ML-DD-RSH-CAM gives P on the S site in B1 Ba1 Bi1 S4 in C2/m, #12 (remark: further charges may be stable) a transition level ε(0/−1) measured from the VBM of 1.45 eV.

ML-DFT-r2SCAN predicts that Be1 Cd2 N4 W1 in Pmn2_1, #31 has a me* of 0.72 m_0.

ML-DD-RSH-CAM gives a vacant Ag site in Ag1 Cs1 N2 O6 in C2/m, #12 (remark: further charges may be stable) a transition level ε(+1/0) measured from the VBM of 1.65 eV.

ML-DFT-r2SCAN predicts that C6 N4 Pd3 Pt2 in P2_1/c, #14 has a static dielectric constant ε0 of 7.5.